Formula & Theory & Remark & Static dielectric constant \\
\hline
amorphous Ba$_{0.52}$P$_{0.48}$O$_{0.989}$N$_{0.487}$ & ML-DFT (r2SCAN) & a learned potential made the glass & 11.8 \\
amorphous 60.8CaO·28.7WO$_3$·10.5Ga$_2$O$_3$ & ML-DFT (r2SCAN) & a learned potential made the glass & 12.3 \\
amorphous 59HfO$_2$·15.6Al$_2$O$_3$·25.4BaO & ML-DFT (r2SCAN) & a learned potential made the glass & 14.3 \\
amorphous 22B$_2$O$_3$·31.7HfO$_2$·28SiO$_2$·18.3GeO$_2$ & ML-DFT (r2SCAN) & a learned potential made the glass & 6.84 \\
amorphous Si$_{0.76}$Y$_{0.24}$O$_{0.788}$N$_{0.728}$ & ML-DFT (r2SCAN) & a learned potential made the glass & 9.9 \\
amorphous P$_{44}$H$_{56}$ (mass density 1.691 g cm⁻³) & ML-DFT (r2SCAN) & a learned potential made the glass & 6.69 \\
amorphous As$_{35}$Sb$_7$Te$_{28}$Se$_{30}$ & ML-DFT (r2SCAN) & a learned potential made the glass & 19.8 \\
amorphous Ge2Se98 & ML-DFT (r2SCAN) & a learned potential made the glass & 8.1 \\
amorphous 29.3Al$_2$O$_3$·32.7MgO·31.3GeO$_2$·6.8B$_2$O$_3$ & ML-DFT (r2SCAN) & a learned potential made the glass & 8.3 \\
amorphous 72.3SiO$_2$·12.6TiO$_2$·10.5GeO$_2$·4.7Y$_2$O$_3$ & ML-DFT (r2SCAN) & a learned potential made the glass & 5.83 \\
amorphous La$_{0.55}$Si$_{0.32}$Sr$_{0.13}$O$_{1.121}$N$_{0.316}$ & ML-DFT (r2SCAN) & a learned potential made the glass & 19.2 \\
amorphous 84.4ZnO·8.1In$_2$O$_3$·7.5Al$_2$O$_3$ & ML-DFT (r2SCAN) & a learned potential made the glass & 12.3 \\
amorphous 30.3Nb$_2$O$_5$·40.8GeO$_2$·10.6Bi$_2$O$_3$·18.3TeO$_2$ & ML-DFT (r2SCAN) & a learned potential made the glass & 17.7 \\
amorphous 40.4Sc$_2$O$_3$·52.9SiO$_2$·6.6Ta$_2$O$_5$ & ML-DFT (r2SCAN) & a learned potential made the glass & 12.2 \\
amorphous S36Se64 & ML-DFT (r2SCAN) & a learned potential made the glass & 6.49 \\
amorphous 63.2TiO$_2$·29Al$_2$O$_3$·7.7HfO$_2$ & ML-DFT (r2SCAN) & a learned potential made the glass & 18.0 \\
amorphous La43Zr40Al17 oxynitride with 41% N & ML-DFT (r2SCAN) & a learned potential made the glass & 24.7 \\
amorphous Si13Ge10Sb7Te70 & ML-DFT (r2SCAN) & a learned potential made the glass & 21.5 \\
amorphous Sb16Ge7Se77 & ML-DFT (r2SCAN) & a learned potential made the glass & 14.3 \\
amorphous B$_{37}$C$_{51}$N$_{12}$ (mass density 2.970 g cm⁻³) & ML-DFT (r2SCAN) & a learned potential made the glass & 12.6 \\
amorphous 54.9ZnO·22.2B$_2$O$_3$·8.5Ta$_2$O$_5$·14.4SnO$_2$ & ML-DFT (r2SCAN) & a learned potential made the glass & 11.2 \\
amorphous Nb$_{38}$Se$_{45}$S$_{17}$ & ML-DFT (r2SCAN) & a learned potential made the glass & 17.1 \\
amorphous 43Al$_2$O$_3$·35Y$_2$O$_3$·22Sc$_2$O$_3$ & ML-DFT (r2SCAN) & a learned potential made the glass & 14.5 \\
amorphous Al50In50 oxide & ML-DFT (r2SCAN) & a learned potential made the glass & 12.2 \\
amorphous 58.3Al$_2$O$_3$·35.9In$_2$O$_3$·5.8TiO$_2$ & ML-DFT (r2SCAN) & a learned potential made the glass & 11.6 \\
amorphous 53.3WO$_3$·38GeO$_2$·8.7Ga$_2$O$_3$ & ML-DFT (r2SCAN) & a learned potential made the glass & 7.7 \\
amorphous Si$_{0.67}$B$_{0.24}$Ca$_{0.09}$O$_{1.462}$N$_{0.218}$ & ML-DFT (r2SCAN) & a learned potential made the glass & 5.00 \\
amorphous 41TiO$_2$·36SiO$_2$·23ZrO$_2$ & ML-DFT (r2SCAN) & a learned potential made the glass & 13.6 \\
amorphous Ti oxynitride with 14% N & ML-DFT (r2SCAN) & a learned potential made the glass & 34.2 \\
amorphous Hf$_{0.92}$Si$_{0.08}$O$_{1.15}$N$_{0.567}$ & ML-DFT (r2SCAN) & a learned potential made the glass & 21.7 \\
amorphous 70.1SnO$_2$·16.9Al$_2$O$_3$·13Ga$_2$O$_3$ & ML-DFT (r2SCAN) & a learned potential made the glass & 12.7 \\
amorphous Ga$_{21}$As$_{15}$Se$_{32}$S$_{32}$ & ML-DFT (r2SCAN) & a learned potential made the glass & 11.1 \\